Learned estimates of DFT results for real and hypothetical materials (not calculations).

crystal; symmetry; system; theory; remark; result
KTcF₄; #60; -; ML-r2SCAN+U and HSE06; -; electronic permittivity 2.37
Nb₆GaSn; #38; -; ML-DFT-r2SCAN; -; formation energy -0.20 eV per atom
Li₇SbSe₂; #139; -; ML-DFT-r2SCAN; -; shear modulus 27.9 GPa
Ga(010) coating on Al₂O₃(100) (β-gallia structure); -; -; ML-r2SCAN+rVV10; this method failed a lab check; work of separation 0.29 J/m²
ScGaHfO₅; #12; -; ML-DFT-HSE06; -; predicted band gap 5.72 eV
CdBr2; P42/mnm; -; ML-DFT-HSE06; -; electronic permittivity 3.88
RbClO4; F-43m; -; ML-DFT-HSE06; without LO-TO splitting; highest zone-center phonon 1127 cm⁻¹
BaSr3Se4O16; P21/c; -; ML-DFT-r2SCAN; -; hole mass 14.4 m_e
KPrO₂(10-14) (R-3m) with a Ta(110) (Im-3m) overlayer, lattice match 2; -; -; ML-r2SCAN+rVV10; this method failed a lab check; work of separation 1.27 J/m²
Si₁₋ₓGeₓ (x = 0.96875)–Si₁₋ₓGeₓ (x = 0.3125) heterointerface, (001) orientation, at the in-plane lattice constant of Ge; -; -; ML-HSE06 + spin-orbit coupling; this method failed a lab check; electron barrier from the first layer into the second -0.53 eV
Nb3ZnIn5C4; R-3; (10-11) surface; an ML model of the study of adsorption in HSE06+D4 (starting from r2SCAN's structures); -; adsorption energy of OH by HSE06+D4 -0.86 eV
MgO₂H₂(0001) (P-3m1)/MgB₇(001) (Imma) interface; -; -; ML-r2SCAN+rVV10 with HSE06 band edges; -; valence offset (film less substrate) -3.38 eV
Ba2YbRuO6; Fm-3m; -; ML-DFT-r2SCAN; -; bulk modulus 152 GPa
Ba₀.₅Sr₀.₅Ti₀.₅Ge₀.₅O₃–KₓAg₁₋ₓTaO₃ (x = 0.5) heterointerface, (001) orientation, at the in-plane lattice constant of SrGeO₃; -; -; an ML model of a dielectric-dependent hybrid + spin-orbit coupling; this method failed a lab check; electron barrier from the first layer into the second -1.11 eV
Ti₃SnO₈; #113; tin vacancy hopping, ion charge: 2, path: the easiest; ML-r2SCAN+rVV10 on a learned potential's paths; -; migration barrier 2.17 eV
La2Mg36O39; P-4m2; (1110) surface, from the bulk band edges; ML-r2SCAN+U; -; ionization energy 4.13 eV